# Approximate values from a learned model for possibly hypothetical materials

ML-G0W0 with spin-orbit coupling run on Ba3Ti2O7 (C2/m) finished: predicted bandgap energy = 4.1 eV
ML-HSE06 hybrid DFT run on cubic indium trifluoride (Im-3) finished: predicted bandgap energy = 6.5 eV
ML-HSE06 hybrid DFT run on Ag5ZnIn (P4/mmm) finished: predicted bandgap energy = 0.0 eV
ML-G0W0 with spin-orbit coupling run on CsNdTe2 (P63/mmc) (remark: 4f levels left out) finished: predicted bandgap energy = 2.3 eV
ML-GW (G0W0@r2SCAN) run on monoclinic C8LiNa3Ni2 (Pm) finished: predicted bandgap energy = 1.6 eV
ML-HSE06 hybrid DFT run on rhombohedral Au4Ba8Rh (R-3m) finished: predicted bandgap energy = 0.0 eV
ML-HSE06 hybrid DFT run on rhombohedral Ba3La4S12Sb2 (R3m) finished: predicted bandgap energy = 2.3 eV
ML-HSE06 hybrid DFT run on hexagonal Ac2Al2O9SiSr (P6_3/mmc) finished: predicted bandgap energy = 5.4 eV
ML-HSE06 hybrid DFT run on monoclinic B2CdF8 (C2/c) finished: predicted bandgap energy = 8.3 eV
ML-HSE06 hybrid DFT run on monoclinic C10H8Cl2Cu2Sb2 (P2_1/c) finished: predicted bandgap energy = 2.7 eV
ML-DD-r2SCANH with spin-orbit coupling run on MnZnAl2Sb2Te2 (R3m) finished: predicted bandgap energy = 1.8 eV
ML-HSE06 hybrid DFT run on monoclinic Sb3Se6Sm (P2_1/m) (remark: 4f levels left out) finished: predicted bandgap energy = 1.1 eV
ML-HSE06 hybrid DFT run on orthorhombic As4Mn3NiO16Sb (Pmc2_1) finished: predicted bandgap energy = 2.2 eV
ML-G0W0 with spin-orbit coupling run on monoclinic As2HgS4 (P2_1/c) finished: predicted bandgap energy = 2.5 eV
ML-HSE06 hybrid DFT run on Ni4Sb2O9 (P-3c1) finished: predicted bandgap energy = 3.5 eV
ML-HSE06 hybrid DFT run on LaBiF6 (R-3m) finished: predicted bandgap energy = 6.4 eV
ML-HSE06+D3 run on orthorhombic EuFS2Sb (Pnma) finished: predicted bandgap energy = 1.2 eV
ML-HSE06 hybrid DFT run on CaAg2Sn (Pmmn) finished: predicted bandgap energy = 0.0 eV
ML-HSE06 hybrid DFT run on hexagonal S3Sn2Th2Y (P6_3/mmc) finished: predicted bandgap energy = 0.0 eV
ML-HSE06 hybrid DFT run on hexagonal C4CaCo9Si2 (P6/mmm) finished: predicted bandgap energy = 0.0 eV
ML-DD-r2SCANH with spin-orbit coupling run on elpasolite F6K2LuNa finished: predicted bandgap energy = 11.2 eV
ML-HSE06 hybrid DFT run on monoclinic BBaF10Ta (P2/c) finished: predicted bandgap energy = 8.2 eV
ML-HSE06 hybrid DFT run on cubic B3NiTe4 (Pm-3m) finished: predicted bandgap energy = 0.0 eV
ML-HSE06 hybrid DFT run on orthorhombic BaO24Sn3W5Zn3 (Pca2_1) finished: predicted bandgap energy = 2.4 eV